crystal, space group, method, shear modulus of elasticity [GPa]
Sr₅PdNb₃₆O₉₆, "Pm, #6", ML-r²SCAN, 53